Crystal, Symmetry, Method, Conduction spin splitting [meV]
Cu₃DySr₂SiS₇, "Pnma, orthorhombic", ML-r2SCAN+SOC, 0.0
HgIn₂SeCl₆, "I4/mmm, tetragonal", ML-r2SCAN+SOC, 0.0
Ta₂Ca₂O₇, "C2/m, monoclinic", ML-r2SCAN+SOC, 0.0
Cu₄BaP₁₀, "R3m, rhombohedral", ML-r2SCAN+SOC, 0.0
SrAcScO4, I4mm, ML-r2SCAN+SOC, 0.0
YSeO₄F, "C2/m, monoclinic", ML-r2SCAN+SOC, 0.0
AcAgRb₂Cl₆, "C2/m, monoclinic", ML-r2SCAN+SOC, 0.0
Cu3TiSe2O2, Cmm2, ML-r2SCAN+SOC, 0.4
HfO₅S, "Pnma, orthorhombic", ML-r2SCAN+SOC, 0.0
C₁₃H₉ClHf₂O₂, "P2₁, monoclinic", ML-r2SCAN+SOC, 0.5
Ag₂CeNa₂S₄, "C2/m, monoclinic", ML-r2SCAN+SOC, 0.0
SnAgNaF₆, "P4₂nm, tetragonal", ML-r2SCAN+SOC, 0.0
K3Hf2Tl11Co2S21, Fmm2, ML-r2SCAN+SOC, 0.4
Sc₂Sr₅Si₂N₈, "Pbcn, orthorhombic", ML-r2SCAN+SOC, 0.0
Mo₂HfO₈, "P3̄m1, trigonal", ML-r2SCAN+SOC, 0.0
Cd₃Te₂O₉, "P6₃/mmc, hexagonal", ML-r2SCAN+SOC, 0.0
N₂H₈MoSe₄, "Pnma, orthorhombic", ML-r2SCAN+SOC, 0.0
Zn₂K₄Cs₂O₅, "C2/m, monoclinic", ML-r2SCAN+SOC, 0.0
Se₁₆H₁₆N₂OS, "P1̄, triclinic", ML-r2SCAN+SOC, 0.0
Ca₂SrBa₃Te₆, "P3, trigonal", ML-r2SCAN+SOC, 0.0
TlK₅Cl₆, "C2/m, monoclinic", ML-r2SCAN+SOC, 0.0
AsH₃₀C₁₉O₄, "P2/m, monoclinic", ML-r2SCAN+SOC, 0.0
RaAlBO₃F₂, "P6̄2c, hexagonal", ML-r2SCAN+SOC, 0.0
Ca₃Na₂H₈, "C2/m, monoclinic", ML-r2SCAN+SOC, 0.0